crystal & symmetry & functional & estimated E$_g$ [eV] \\
\hline
V$_2$Mn$_2$BaNa$_2$SiO$_{12}$ & I4$_1$/acd & ML-HSE06 & 2.83 \\